Rough figures, taken from calculations and perturbed at random.

With the approximate r2SCAN with HSE06 band edges functional, the electron barrier for the 3C-SiC(110)–Pd3Sn interface (remark: this method failed its lab check) works out to 0.56 eV.
At the approximate HSE06 hybrid DFT level, the partition energy (inside Si0.5Ge0.5 less inside Si) for an interstitial sodium impurity at the film-substrate interface of Si0.5Ge0.5 on Si(001) (1.69×10¹⁴ cm⁻²) (remark: the alloy is an ordered stand-in) is about -0.36 eV.
If you need the activation energy of diffusion for the Al–vacancy pair moving on the Rh sublattice in Rh, approximate r2SCAN meta-GGA gives about 3.26 eV.
We report the approximate HSE06 hybrid DFT binding energy (positive if they attract) (Cd_Ga(-1) + v_P(+1) → Cd_Ga–v_P(0)) for Cd on Ga's site next to a vacancy of P in zinc-blende GaP (F-43m) (remark: v_P can rearrange into a lower defect) as 1.6 eV.
When the (v_Ti–H_i) defect complex in rutile (TiO2) (remark: sensitive to the host's soft mode) is treated with approximate HSE06 hybrid DFT, the metastable transition level above valence band (-1/-2) is about 1.93 eV.
For reference, the approximate HSE06 hybrid DFT binding energy (positive if they attract) (between neutral defects) for the (Ba_Hf–Li_i) defect complex in monoclinic HfO2 (P2_1/c) (remark: the host may rearrange around Ba_Hf(0)) is 4.5 eV.
For reference, the approximate r2SCAN+rVV10 with HSE06 band edges hole barrier from the lower sheet into the upper for a ZrS2/WSeTe heterobilayer (remark: unreliable, as it has next to no gap; this method failed a lab check: barrier for holes) is about 1.6 eV.
With the approximate HSE06 with spin–orbit coupling functional, the electron barrier from the first layer into the second for the In0.5Al0.25Ga0.25As/InP interface, coherently strained to (110)-oriented InP works out to about 0.0 eV.
The segregation energy (from the interior of GaN) obtained with approximate r2SCAN meta-GGA for Fe in place of Al or Ga at the interface of Al0.25Ga0.75N on GaN(0001) (2.85×10¹⁴ per cm²) is about -0.02 eV.
Applied to the O–vacancy pair moving on the N sublattice in GaN (q=+2) (remark: The guest and the vacancy have formal charges of one sign, so they may repel, and be kept together only by the definition), approximate r2SCAN meta-GGA gives the upper bound on the migration barrier (in all three dimensions) as 4.78 eV.
Here the binding energy (positive if they attract) (between neutral defects) for the (B_Ge–C_Ge) defect complex in Ge is given by approximate HSE06 hybrid DFT as about 0.05 eV.
The approximate PBE0 transition level above valence band (+1/0) for the (S_N–S_N) defect complex in AlN is about 5.75 eV.
If you need the metastable transition level above valence band (0/-1) for the (P_Si–v_N) defect complex in β-Si3N4 (remark: P_Si–v_N can rearrange into a lower defect), approximate HSE06 hybrid DFT gives 4.15 eV.
Next is the (Sc_Ga–Be_i) defect complex in GaN (remark: at or just beyond a band edge in HSE06), where approximate r2SCAN meta-GGA puts the transition level above valence band (+2/+1) at 2.5 eV.
For the Hf–vacancy pair moving on the Y sublattice in rhombohedral YOF (q=-2), the approximate r2SCAN meta-GGA top of the highest hop in which the guest moves is about 3.0 eV.
With exchange and correlation described by approximate HSE06 (VASP, unrelaxed), the shift of the electron barrier for sample 13 of the a-Ti0.50(Si,Ge)0.50/Si0.5Ge0.5 contact stack with B in place of Ge in the film (site 3, coordination shell of 5 Ti, 1 Ge and 1 Si) is about 0.06 eV.
Within approximate HSE06 with spin–orbit coupling, the segregation energy from the bulk for the B_Si defect coordinated to 3 Ti and 3 Si at site 3 in plane 1 of Si/a-Ti0.50Si0.50 junction sample 23 comes to about -0.61 eV.
In approximate r2SCAN+rVV10 with HSE06 band edges, the valence offset (film less substrate) associated with Zn3P2(100) [P4_2/nmc]/BaTiO3(11-20) [R3m] is 2.76 eV.
